Estimated by a model fitted to DFT

| Crystal | Symmetry | System | Theory | Remark | Result |
|---|---|---|---|---|---|
| wurtzite gallium nitride | - | As(Ga)-Beᵢ complex | estimated HSE06 | - | E_b (> 0 is attractive) for (As(Ga)-Beᵢ)[2+] from As(Ga)[0] + Beᵢ[2+] 0.81 eV |
| 4H-SiC | P63mc | Zn on Si's site next to interstitial C | ML-estimated HSE06 | shallow levels aren't counted | charge-state transition level (−/2−) referenced to the VBM 2.66 eV |
| polar orthorhombic hafnium oxide | #29 | Hf(O)-Ni(Hf) complex | estimated HSE06 | - | E_b (> 0 is attractive) for (Hf(O)-Ni(Hf))[3−] from Hf(O)[−] + Ni(Hf)[2−] 1.98 eV |
| wurtzite aluminum nitride | - | Fe(Al)-Si(Al) complex | ML-HSE06 | shallow levels aren't counted | charge-state transition level (+/0) referenced to the VBM 2.74 eV |
| diamond cubic silicon | - | Sb(Si)-Kᵢ complex | ML-predicted HSE06 | - | E_b (> 0 is attractive) for p-type limit, E_F = E_v -0.35 eV |
| monoclinic zirconia | - | B(Zr)-Clᵢ complex | ML-HSE06 | - | E_b (> 0 is attractive) for (B(Zr)-Clᵢ)[2−] from B(Zr)[−] + Clᵢ[−] 1.11 eV |
| monoclinic gallium oxide | - | Ga(O)-Niᵢ complex | surrogate HSE06 | - | E_b (> 0 is attractive) for n-type limit, E_F = E_c 1.03 eV |
| α-alumina | #167 | Ga(Al)-Cᵢ complex | estimated HSE06 | - | E_b (> 0 is attractive) for (Ga(Al)-Cᵢ)[2−] from Ga(Al)[0] + Cᵢ[2−] 0.43 eV |
| rutile (titanium dioxide) | - | Hᵢ-Niᵢ complex | ML-predicted HSE06 | - | E_b (> 0 is attractive) for Fermi level at the host's own trapped hole's level 0.05 eV |
| zinc-blende GaAs | F-43m | Zr on Ga's site next to a vacancy of As | estimated HSE06 | shallow levels aren't counted | charge-state transition level (2+/0) referenced to the VBM 0.43 eV |
| alpha-quartz silica | #154 | Hf(Si)-Li(Si) complex | ML-HSE06 | - | E_b (> 0 is attractive) for neutral pair from neutral constituents 1.72 eV |
| cubic boron nitride | - | Ge(B)-V(B) complex | estimated HSE06 | shallow levels aren't counted | charge-state transition level (+/0) referenced to the VBM 1.21 eV |